ML estimates for materials that may not exist.

When YPdSbO6 in P312 is calculated with ML-r2SCAN, the static dielectric constant is 12.7.

When CaNbF6 in No. 2 is calculated with ML-r2SCAN+U and HSE06, the static dielectric constant is 5.53.

We ran ML-r2SCAN and r2SCAN+rVV10 on CsAlHgTe3 in Cmcm and found that its static dielectric constant is 12.6.

When Mo3Al4(N2H4)2(OH)2S8 in P-1 is calculated with ML-r2SCAN+rVV10 and PBEsol+U, the static dielectric constant is 7.3.

When InSnSbO6 in No. 102 is calculated with ML-r2SCAN+U, with HSE06's ε∞, the static dielectric constant is 11.0.

We ran ML-r2SCAN on BaAlAsO in No. 216 and found that its static dielectric constant is 14.9.

We ran ML-r2SCAN and r2SCAN+rVV10 on Na3Re3S4I4 in Fm-3m and found that its static dielectric constant is 6.7.

When VSbO5 in No. 11 is calculated with ML-r2SCAN, the static dielectric constant is 14.8.

When Cd4TeS3 in No. 215 is calculated with ML-r2SCAN and r2SCAN+rVV10, the static dielectric constant is 9.6.

When Zn3Hg2Se5 in No. 119 is calculated with ML-r2SCAN, the static dielectric constant is 15.3.

We ran ML-r2SCAN, with HSE06's ε∞ on Ni2Mo3O8 in P63mc and found that its static dielectric constant is 11.7.

When Hg2I5Br in No. 143 is calculated with ML-r2SCANh, the static dielectric constant is 13.1.

We ran ML-r2SCAN on BiInO3 in No. 62 and found that its static dielectric constant is 52.4.

When Ti2Se(AsSe4)2 in P-1 is calculated with ML-r2SCAN, the static dielectric constant is 12.5.

We ran ML-r2SCAN+U on Cs5Ca3Sb2S10 in No. 1 and found that its static dielectric constant is 9.4.

When CaGa2O4 in P4122 is calculated with ML-r2SCAN, the static dielectric constant is 11.6.

When CaSb2S4 in No. 166 is calculated with ML-r2SCAN and r2SCAN+rVV10, the static dielectric constant is 62.9.

When AlPSe4 in No. 15 is calculated with ML-r2SCAN and r2SCAN+rVV10, the static dielectric constant is 6.33.

When Sr4BeP4Cl2O14 in No. 4 is calculated with ML-r2SCAN, the static dielectric constant is 8.4.

When KSrP in P-62m is calculated with ML-r2SCAN and r2SCAN+rVV10, the static dielectric constant is 14.0.

When RaTaF7 in No. 11 is calculated with ML-r2SCAN and HSE06, the static dielectric constant is 8.9.

When KNaPrNb5In2O16 in No. 2 is calculated with ML-r2SCAN, the static dielectric constant is 68.

We ran ML-r2SCAN on Pb2ZrO6 in No. 60 and found that its static dielectric constant is 22.8.

When Ca2Zn2Mo5O13 in No. 1 is calculated with ML-r2SCAN, the static dielectric constant is 15.1.